Estimates, from a fitted model

# ML-estimated linear thermal expansion coefficient [10⁻⁶ K⁻¹]; ML-estimated total thermal conductivity [W/m·K]
FeGdHO6Ta | 7.9 2.37
Mg0.8Zn0.2Ag0.95Sb | 20 4.82
Tm6S12Mo | 11 1.34
Ge4Pt (Ccce, orthorhombic) | 14 15.2
S5V2 | 15 3.46
CPdTi2 | 9 19.5
Mo2O6Zn | 7.8 3.29
Ca0.001Pb2.51CO1.489 | 18 5.6
Ga1.94Sn0.06Au (Fm-3m, cubic) | 17 41.1
Hf3InCN | 7.5 17.0
Pt0.91Co0.09 | 10 45.0
Mn5Sn3 | 17 6.3
Ca0.5Ba0.5Mn2As2 | 16 2.26
CsCl2 | 42 0.63
Na0.94Ti0.54Ni0.46O2 | 13 3.55
NaCr(SiS3)2 | 14 1.51
KPb2BiO6 | 12 1.45
O4SbTb | 7.1 4.97
Na0.94Sn0.17Ni0.83O2 | 14 4.16
GeLaNaS4 (P21, monoclinic) | 15 1.26
TiZr0.8Hf0.2F6.5 | 1.4 2.69
O12S2Y5 | 11 3.00
BFeS3 | 12 4.52
MgV2Zn2O8 | 10 2.28
Cl3FeO9 | 27 2.47
Zr5GeB2 | 8 14.0
Mg0.05Ni0.95O | 11 18.5
K1.44Mg4.33Ti3.67O16 | 11 2.90
C2Hf4Mg | 7.1 21.4
F2MgO10 | 27 2.16
Y1.95Mn0.05Fe17N3.1 | 10 7.0
Al2.01SiO2.8F3.2Cs0.43 | 10 5.1